# Properties predicted by machine learning for known or invented materials (not first-principles results)

Formula; Method; Remark; WF_eff [eV]
HfZr on amorphous HfSiO4 with 7 O/nm² between them; ML-r²SCAN; "a learned potential made the glass; this method failed a lab check"; 3.87
a-Al2O3 with a largely disordered Mg3Nb overlayer; ML-r²SCAN; "a learned potential made the glass; this method failed a lab check"; 3.40
a-HfO2 with a crystalline Rh3W overlayer; ML-r²SCAN; "a learned potential made the glass; this method failed a lab check"; 4.53
a-HfO2 with an OsCu overlayer; ML-r²SCAN; "a learned potential made the glass; this method failed a lab check"; 4.14
a-ZrO2 with a crystalline Tc3Al overlayer; ML-r²SCAN; "a learned potential made the glass; this method failed a lab check"; 4.16
LuTi on amorphous Al2O3; ML-r²SCAN; "a learned potential made the glass; this method failed a lab check"; 3.37
Zr3Rh on amorphous ZrO2; ML-r²SCAN; "a learned potential made the glass; this method failed a lab check"; 3.68
BaCd3 on amorphous ZrO2; ML-r²SCAN; "a learned potential made the glass; this method failed a lab check"; 3.56
a-ZrO2 with a crystalline PdOs overlayer; ML-r²SCAN; "a learned potential made the glass; this method failed a lab check"; 4.70
Ir3Au on amorphous SiO2; ML-r²SCAN; "a learned potential made the glass; this method failed a lab check"; 4.77
a-ZrO2 with a crystalline HfAl overlayer, interfacial oxygen 7 nm⁻²; ML-r²SCAN; "a learned potential made the glass; this method failed a lab check"; 3.57
Y3Nb on amorphous Al2O3 with 7 O/nm² between them; ML-r²SCAN; "a learned potential made the glass; this method failed a lab check"; 3.13
a-HfO2 with a Hf3Mg overlayer; ML-r²SCAN; "a learned potential made the glass; this method failed a lab check"; 3.37
a-ZrO2 with a largely disordered MoTl overlayer; ML-r²SCAN; "a learned potential made the glass; this method failed a lab check"; 3.96
a-HfO2 with a crystalline Mg3WN4 overlayer, interfacial oxygen 2 nm⁻²; ML-r²SCAN; "a learned potential made the glass; this method failed a lab check"; 4.11
a-Al2O3 with a crystalline W3CrN4 overlayer; ML-r²SCAN; "a learned potential made the glass; this method failed a lab check"; 5.06
crystalline TiOs on amorphous Al2O3; ML-r²SCAN; "a learned potential made the glass; this method failed a lab check"; 4.22
a-SiO2 with a ScTa overlayer; ML-r²SCAN; "a learned potential made the glass; this method failed a lab check"; 3.35
a-HfO2 with a W3Sc overlayer; ML-r²SCAN; "a learned potential made the glass; this method failed a lab check"; 3.50
a-HfO2 with a Re3Zr overlayer, interfacial oxygen 4.5 nm⁻²; ML-r²SCAN; "a learned potential made the glass; this method failed a lab check"; 4.05
a-Al2O3 with a crystalline Mo3Be overlayer, interfacial oxygen 7 nm⁻²; ML-r²SCAN; "a learned potential made the glass; this method failed a lab check"; 4.84
a-ZrO2 with a CrSi3 overlayer; ML-r²SCAN; "a learned potential made the glass; this method failed a lab check"; 3.92
crystalline HfAlN2 on amorphous Al2O3; ML-r²SCAN; "a learned potential made the glass; this method failed a lab check"; 3.43
a-Al2O3 with a largely disordered Au3Lu overlayer, interfacial oxygen 2 nm⁻²; ML-r²SCAN; "a learned potential made the glass; this method failed a lab check"; 4.53